# Estimates from a network trained on simulations

Compound	Symmetry	Method	Electronic polarizability volume [Å³ per formula unit]
CsSmTe2	R-3m	ML-r2SCAN and r2SCAN+rVV10	24
BaP2O6	Cc	ML-HSE06	10